{"formula": "Rb3TaF8", "sg": "No. 186", "xc": "ML-hybrid DFT (HSE06)", "predicted E_gap [eV]": 5.8}
{"formula": "LaSbSiO6", "sg": "No. 13", "xc": "ML-r²SCAN+U", "predicted E_gap [eV]": 4.2}
{"formula": "CuAl on top of Si(001), with interfacial Sb", "xc": "ML-DFT (r2SCAN)", "areal energy density of the interface [J/m2]": 1.2}
{"formula": "KInBr4 (potassium tetrabromoindate)", "sg": "No. 12", "xc": "ML-r²SCAN+rVV10", "electron band mass [m_0]": 0.6}
{"formula": "CdZnO2", "sg": "No. 166", "xc": "ML-HSE06 with spin-orbit coupling", "predicted E_gap [eV]": 1.6}
{"formula": "La2Hf6ScP7", "sg": "No. 74", "xc": "ML-DFT (r2SCAN)", "G-modulus [GPa]": 68}
{"formula": "a-Si0.61Sc0.33Ti0.06O0.98N0.57", "xc": "ML-DFT (r2SCAN)", "remark": "a learned potential made the glass", "predicted electronic gap counting tail states [eV]": 2.5}
{"formula": "a-(TiO2)0.621(Al2O3)0.214(Ta2O5)0.166", "xc": "ML-DFT (r2SCAN)", "remark": "a learned potential made the glass", "static relative permittivity": 19}